# Predictions of a model fitted to DFT for possibly hypothetical materials

ML-r2SCAN+rVV10 with HSE06 band edges predicts that rhombohedral AlF3(11-20) on orthorhombic SrZrO3(010), lattice match 2 has a valence-band edge of AlF3 above that of SrZrO3 of -4.23 eV. ML-r2SCAN with HSE06's shift gives amorphous 85.2SiO2·9.3Na2O·5.5TiO2 (remark: a learned potential made the glass; this method failed a lab check) an estimated Tauc band gap of 4.86 eV. ML-r2SCAN+rVV10 with HSE06 band edges predicts that Fm-3m MgO(100) on Fm-3m CsH(100) has a valence-band edge of MgO above that of CsH of -1.01 eV. ML-r2SCAN+rVV10 gives Sn2Y6AsTe3 in #12 an incompressibility of 64 GPa. ML-HSE06 + SOC predicts that the GaAs1−xSbx (x = 0.3125)–GaAs1−xSbx (x = 0.875) heterointerface grown on GaAs(001) (remark: this method failed a lab check) has a conduction-band edge of GaAs0.125Sb0.875 above that of GaAs0.6875Sb0.3125 of 0.12 eV. ML-r2SCAN+rVV10 with HSE06 band edges predicts that the point defect Te_Th in ThCl4 in #141 (at the chemical potential limit most favorable to the defect) (remark: further charges may be stable) has a formation energy for E_F in the middle of the band gap of 1.18 eV. ML-r2SCAN predicts that Ni12AuB5 in Immm has a free-carrier plasma frequency of 2.98 eV. ML-r2SCAN+rVV10 with HSE06 band edges predicts that an orthorhombic Ru5Si3(010) contact on tetragonal Bi2O2Te(101), lattice match 2 (remark: this method failed a lab check) has a Schottky barrier Φ_n of -0.51 eV. ML-r2SCAN+rVV10 predicts that BaGe3Se4 in #6 has an estimated electronic band gap of 0.91 eV. ML-r2SCAN predicts that amorphous Si0.63Y0.37O0.907N0.605 (remark: a learned potential made the glass) has a formation energy per atom of -2.46 eV per atom. ML-r2SCAN+rVV10 with HSE06 band edges gives a tetragonal TiAl(110) contact on cubic LiBr(100), lattice match 2 (remark: this method failed a lab check) a Schottky barrier Φ_n of 2.40 eV. ML-r2SCAN gives Pt3MoY18Sr6 in #71 a free-carrier plasma frequency of 1.42 eV. ML-r2SCAN+rVV10 gives Ac8H13BrN2O4Pd in P21/m an average electron effective mass of 1.15 mₑ. ML-HSE06 + SOC gives the InxAl1−xAs (x = 0.25)–InxAl1−xP (x = 0.8125) heterointerface grown on In0.8125Ga0.1875P(001) (remark: this method failed a lab check) a valence-band edge of In0.25Al0.75As above that of In0.8125Al0.1875P of 0.18 eV. ML-r2SCAN+rVV10 gives amorphous 38.8TeO2·17.6Ta2O5·21.2SiO2·22.4ZrO2 (remark: a learned potential made the glass) an elastic modulus (E) of 70 GPa. ML-DD-RSH-CAM predicts that the point defect N_Se in RuPSe in #14 (remark: further charges may be stable) has a (-1/0) CTL above the VBM of 0.38 eV.